# Properties predicted by machine learning for materials that may not exist (not calculations)

Task: estimate the ML-r²SCAN result for a single Ge ↔ Zn site swap in ZnGeO3 (R3c, rhombohedral) (charge: 0).
Answer: defect formation energy E_form of a closely spaced antisite pair 0.56 eV

Task: estimate the ML-r²SCAN result for NbFe2CuSi6Pt4 (P4/mmm, tetragonal).
Answer: plasma frequency 3.21 eV

Task: estimate the ML-r2SCAN+rVV10 with HSE06 band edges result for a Tl dopant on a Cd site in CdTe (P6_3mc, hexagonal) (in the growth regime where the defect forms most readily) (remark: further charges may be stable).
Answer: formation energy for EF in the middle of the band gap 0.50 eV

Q: What does ML-r2SCAN+rVV10 give for Ba4Al3Si6Ag2Bi5 (P1)?
A: The plasma frequency is 2.49 eV.

Q: What does ML-r²SCAN give for Ga3CuNi (P-3m1, trigonal)?
A: The plasma frequency is 6.42 eV.

Q: What does ML-r²SCAN give for HgCa2N (0 2 1) (Cmcm, orthorhombic)?
A: The workfunction is 2.90 eV.

Task: estimate the ML-r2SCAN with HSE06 band edges result for MoNi4 on Si(001) (remark: this method failed a lab check).
Answer: electron injection barrier 0.55 eV

Q: What does ML-HSE give for Pd3CrZn3Al11 (Imm2, orthorhombic)?
A: The predicted bandgap energy is 0.00 eV.